Read every value below as a machine-learned estimate of what the stated method would give, not as a calculation or measurement. Some random noise has been added.

Next is the nearest-neighbour configuration of Te at a site normally held by Ge and a single Cd atom replacing Ge in Ge (Fd-3m) (remark: all defects neutral), where ML-predicted HSE06 puts the defect-pair binding energy at 2.1 eV.
Method: ML-predicted HSE06; property: interstitial trapping energy; structure: the defect in Si made by adding an extra vanadium atom between lattice sites to a vacancy decorated with two Al on adjacent substitutional sites (remark: all defects neutral); value: 2.5 eV.
ML-predicted HSE06 | the Cu_i defect added to a vacant site bordered by one Ga in substitutional positions in germanium | neutral-interstitial binding energy | 3.4 eV
In ML-predicted HSE06, the attachment energy (one extra neutral interstitial joining a neutral cluster, positive if bound) associated with the complex formed when an interstitial S atom joins a dopant-vacancy complex of composition MgV in Si is about 4.48 eV.
For a system consisting of one B atom in an interstitial position trapped by a dopant-vacancy complex of composition SV in Ge (Fd-3m), the ML-predicted HSE06 interstitial detachment energy (cost of moving the added interstitial far from the cluster, all species neutral) is about 4.2 eV.
